Estimated by a model fitted to DFT

According to ML-r2SCAN+rVV10, I4/mmm Sr3Ti2O7(001) on Pm-3m PbTiO3(110) has an ideal work of separation of 1.01 J/m².

At the ML-r2SCAN+rVV10 level, an Ag3Sn(001) (Pmmn)/HfN(100) (Fm-3m) junction shows an ideal work of separation of 1.73 J/m².

According to ML-r2SCAN+rVV10, a RbLuO2(0001) (R-3m)/PdSe2(001) (Pbca) junction has an ideal work of separation of 0.42 J/m².

According to ML-r2SCAN+rVV10, a LaOF(101) (P4/nmm)/CdS(111)A (F-43m) junction has an ideal work of separation of 0.94 J/m².

According to ML-r2SCAN+rVV10, P63/mmc Ti3AlC2(0001) on P-3m1 Ta2C(0001) has an ideal work of separation of 5.36 J/m².

According to ML-r2SCAN+rVV10, a TiW(110) (Fd-3m) [bcc (110)]/Au(110) (Fm-3m) junction has an ideal work of separation of 3.75 J/m².

According to ML-r2SCAN+rVV10, a W5Si3(100) (I4/mcm)/Ta(110) (Im-3m) junction has an ideal work of separation of 3.68 J/m².

At the ML-r2SCAN+rVV10 level, a CuSe2(101) (Pnnm)/PtSn2(110) (Fm-3m) junction shows an ideal work of separation of 0.75 J/m².

According to ML-r2SCAN+rVV10, Co(0001) on TiSi2(001) (C54 structure) (remark: this method has passed no lab check, and failed one on pairs that react) has an ideal work of separation of 4.36 J/m².

At the ML-r2SCAN+rVV10 level, Pm-3n Cr3Si(110) on Fd-3m NdPt2(110) shows an ideal work of separation of 4.21 J/m².

At the ML-r2SCAN+rVV10 level, P42/mnm IrO2(100) on P63/mmc Nb2GaC(0001) shows an ideal work of separation of 5.48 J/m².

According to ML-r2SCAN+rVV10, a RuAl(100) (Pm-3m)/Cu3Sn(021) (Pmmn) junction has an ideal work of separation of 3.89 J/m².

According to ML-r2SCAN+rVV10, an AlAsO4(10-12) (P3121)/BeS(110) (F-43m) junction has an ideal work of separation of 1.56 J/m².

At the ML-r2SCAN+rVV10 level, P-6m2 LiPd(0001) on Pm-3m YB6(110) shows an ideal work of separation of 2.64 J/m².

At the ML-r2SCAN+rVV10 level, a MoO3(100) (Pnma)/Cu2ZnGeTe4(001) (I-4) junction shows an ideal work of separation of 0.3 J/m².

At the ML-r2SCAN+rVV10 level, a NbC(100) (Fm-3m)/KLaO2(0001) (R-3m) junction (remark: this method failed a lab check: work of separation) shows an ideal work of separation of 0.33 J/m².

At the ML-r2SCAN+rVV10 level, a Ti(10-10) (P63/mmc)/Ac(100) (Fm-3m) junction shows an ideal work of separation of 2.36 J/m².

At the ML-r2SCAN+rVV10 level, a SrS2(112) (I4/mcm)/SrHCl(001) (P4/nmm) junction shows an ideal work of separation of 0.32 J/m².

According to ML-r2SCAN+rVV10, Cu(111) deposited on Si2N2O(110) (remark: this method failed its lab check) has an ideal work of separation of 1.67 J/m².

According to ML-r2SCAN+rVV10, a CaMoO4(001) (I41/a)/Li3As(0001) (P63/mmc) junction has an ideal work of separation of 0.63 J/m².

According to ML-r2SCAN+rVV10, a Pt3Si(11-1) (C2/m)/SiO2(10-10) (P3221) junction (remark: this method failed a lab check: work of separation) has an ideal work of separation of 2.31 J/m².

According to ML-r2SCAN+rVV10, a BaMoO4(112) (I41/a)/CdCN2(11-20) (R-3m) junction has an ideal work of separation of 0.74 J/m².

According to ML-r2SCAN+rVV10, an YSi2(11-20) (P6/mmm)/MgGeAs2(110) (I-42d) junction (remark: this method failed a lab check: work of separation) has an ideal work of separation of 0.85 J/m².

At the ML-r2SCAN+rVV10 level, an AgCd2GaS4(100) (Pmn21)/MgO(100) (Fm-3m) junction shows an ideal work of separation of 0.44 J/m².

At the ML-r2SCAN+rVV10 level, a NaCl(110) (Fm-3m)/CaS(100) (Fm-3m) junction shows an ideal work of separation of 0.47 J/m².

According to ML-r2SCAN+rVV10, a TiSi(001) (Pnma)/CuS(0001) (P63/mmc) junction has an ideal work of separation of 2.46 J/m².

At the ML-r2SCAN+rVV10 level, P-4m2 AlInP2(100) [zincblende (110)] on Fm-3m Tl2PtCl6(110) shows an ideal work of separation of 0.56 J/m².

According to ML-r2SCAN+rVV10, a TaP(101) (I41md)/BaF2(110) (Fm-3m) junction (remark: this method failed a lab check: work of separation) has an ideal work of separation of 0.62 J/m².

At the ML-r2SCAN+rVV10 level, R3c Ag3AsSe3(11-20) on F-43m BN(110) shows an ideal work of separation of 0.41 J/m².

According to ML-r2SCAN+rVV10, a ScGe(010) (Cmcm)/TbAs(100) (Fm-3m) junction has an ideal work of separation of 1.27 J/m².

At the ML-r2SCAN+rVV10 level, Na(110) deposited on layered boron nitride-type BN(0001) (remark: this method failed its lab check) shows an ideal work of separation of 0.19 J/m².

At the ML-r2SCAN+rVV10 level, a HgIn(01-12) (R-3m)/Ni3Ge(100) (Pm-3m) junction shows an ideal work of separation of 3.04 J/m².